Q: What does ML-DFT (r2SCAN) give for Sr5Ta3Ge5N15 (C2/m, #12) (calculated at 300 K)?
A: The monoisotopic lattice thermal conductivity is 1.9 W m-1 K-1.

Q: What does ML-DFT (r2SCAN) give for Sr2GaSiAg4Ge2 (P4mm, #99)?
A: The estimated electronic band gap is 0.0 eV.

Q: What does ML-DFT (r2SCAN) give for (NO)(BF4) (Pnma)?
A: The E_f is -2.0 eV/atom.

Task: estimate the ML model of a dielectric-dependent hybrid+SOC result for the β-Al0.25In0.25Ga1.5O3–β-Ga0.75Al1.25O3 heterointerface, strained to β-Al0.25In0.25Ga1.5O3 (010) (remark: this method failed a lab check).
Answer: band offset VBM(β-Al0.25In0.25Ga1.5O3) − VBM(β-Al1.25Ga0.75O3) 0.1 eV

Task: estimate the ML-DFT (r2SCAN) result for the (110) surface of B3Fe5O12 (Ia-3d).
Answer: ΔE_H* (r2SCAN) -1.5 eV

Task: estimate the ML-hybrid DFT (HSE06) result for P_O in zinc oxide (P63mc, #186) (remark: further charges may be stable).
Answer: (0/-1) CTL above the VBM 1.8 eV

Q: What does ML-r2SCAN+rVV10 give for Fm-3m PbSe(100) on R3m GeTe(11-20) (remark: this method failed a lab check)?
A: The ideal work of separation is 0.5 J/m^2.

Task: estimate the ML-r2SCAN+rVV10 result for LiBaYCl6 (P-31c).
Answer: effective hole mass 6 mₑ

Task: estimate the ML-r2SCAN+rVV10 result for a RhTe(10-10)/Ta2InC(0001) [P63/mmc] stack (remark: this method failed a lab check).
Answer: ideal work of separation 3.2 J/m^2

Q: What does ML-HSE06+SOC give for the In0.8125Al0.1875As0.8125Sb0.1875–In0.1875Ga0.8125As0.1875Sb0.8125 heterointerface, strained to GaSb (001) (remark: this method failed a lab check)?
A: The band offset VBM(In0.8125Al0.1875As0.8125Sb0.1875) − VBM(In0.1875Ga0.8125As0.1875Sb0.8125) is -0.4 eV.

Task: estimate the ML model of the study of a defect (r2SCAN, against HSE06's band edges) result for H_i in LuZnAsO (P4/nmm, #129) (remark: further charges may be stable).
Answer: mid-gap defect formation energy in the most favourable chemical-potential limit 1.6 eV

Task: estimate the ML-DFT (r2SCAN) result for the Hf3Sb–Al2O3 interface (remark: a learned potential made the glass).
Answer: unrelaxed W_sep 1.7 J/m^2